# Neural-network predictions for known or invented materials

With ML-r2SCAN, we obtain for TaFePt14 (space group P4/mmm) a current spin polarisation P of 4 %.
Calculations on ZrMn8Ni4Ir7 (space group Pmm2) with ML-r2SCAN yield a current spin polarisation P of 7 %.
With ML-r2SCAN, we obtain for AmPdMn3 (space group Amm2) a current spin polarisation P of -8 %.
With ML-r2SCAN, we obtain for V6Lu2O (space group P21/c) a current spin polarisation P of 2 %.
With ML-r²SCAN+rVV10, we obtain for Y6RuBi2 (space group P-62m) a current spin polarisation P of 25 %.
Calculations on TaNbIr2 (space group P4/mmm) with ML-r2SCAN yield a current spin polarisation P of 2 %.
With ML-r2SCAN, we obtain for Ni6Ge2N (space group P2_1/c) a current spin polarisation P of 13 %.
Calculations on Sr3Ce2PaCuAg2P7 (space group C2/m) with ML-r²SCAN+rVV10 yield a current spin polarisation P of 43 %.